Approximate values from a learned model for materials that may not exist (not first-principles results):

When triclinic Li2Ni(SeO4)2·2H2O in P-1 (at 300 K) is calculated with ML-r2SCAN+U, the phonon thermal conductivity of the isotopically pure crystal is 2.70 W m⁻¹ K⁻¹.
We ran ML-r2SCAN meta-GGA on cubic Mn3InO6 in Ia-3 (at 300 K) and found that its phonon thermal conductivity of the isotopically pure crystal is 8.7 W m⁻¹ K⁻¹.